Machine-learning estimates for materials that may not exist (not simulated directly)

We ran ML-r2SCAN+rVV10 with HSE06 band edges on a Se_P center in monoclinic BaP3 in #12 (remark: further charges may be stable) and found that its donor ionization energy (1+/0) is 0.19 eV. When F on Se's site in Mg2P2Se6 in R-3 is calculated with ML-r2SCAN+rVV10 with HSE06 band edges (remark: further charges may be stable), the donor ionization energy (1+/0) is 2.40 eV. We ran ML-hybrid DFT (HSE06) on a Se_i center in cubic Cd7BeSe8 in #216 (remark: further charges may be stable) and found that its donor ionization energy (1+/0) is 1.39 eV. When an Yb_Mg center in orthorhombic MgGeN2 in #33 is calculated with ML-r2SCAN with HSE06 band edges (remark: further charges may be stable), the donor ionization energy (1+/0) is 1.53 eV. When a Mo_As center in hexagonal Ba3(BO3)As in #194 is calculated with ML-r2SCAN with HSE06 band edges (remark: further charges may be stable), the donor ionization energy (1+/0) is 1.20 eV. When an Al_Zn center in triclinic CuZn3InS5 in #1 is calculated with ML-DD-RSH-CAM (remark: further charges may be stable), the donor ionization energy (1+/0) is 0.18 eV. We ran ML-r2SCAN with HSE06 band edges on a V_N center in orthorhombic Zn2AsN3 in #36 (remark: further charges may be stable) and found that its donor ionization energy (1+/0) is 0.57 eV. We ran ML-r2SCAN with HSE06 band edges on a H_i center in alpha-Bi2Mo3O12 (remark: further charges may be stable) and found that its donor ionization energy (1+/0) is 0.86 eV. We ran ML-r2SCAN+rVV10 with HSE06 band edges on a La_Sr center in rhombohedral HgSrSeS in #160 (remark: further charges may be stable) and found that its donor ionization energy (1+/0) is 0.01 eV. When Ba on Hg's site in BeHg3Te4 in P-43m is calculated with ML-hybrid DFT (HSE06) (remark: further charges may be stable), the donor ionization energy (1+/0) is 0.91 eV. When an O_i center in trigonal SrSb2O6 in #162 is calculated with ML-hybrid DFT (HSE06) (remark: further charges may be stable), the donor ionization energy (1+/0) is 3.19 eV. When a H_i center in trigonal TiS2 in #164 is calculated with ML-r2SCAN+rVV10 with HSE06 band edges (remark: further charges may be stable), the donor ionization energy (1+/0) is 0.01 eV. When a P_i center in cubic GaP in #216 is calculated with ML-r2SCAN with HSE06 band edges (remark: further charges may be stable), the donor ionization energy (1+/0) is 1.45 eV. We ran ML-r2SCAN+rVV10 with HSE06 band edges on a P_S center in rhombohedral RbYS2 in #166 (remark: further charges may be stable) and found that its donor ionization energy (1+/0) is 2.35 eV. We ran ML-hybrid DFT (HSE06) on a Se_Cl center in hexagonal AcCl3 in #176 (remark: further charges may be stable) and found that its donor ionization energy (1+/0) is 4.40 eV. We ran ML-r2SCAN+rVV10 with HSE06 band edges on a F_Se center in tetragonal Sb10Se19 in #86 (remark: further charges may be stable) and found that its donor ionization energy (1+/0) is 0.07 eV.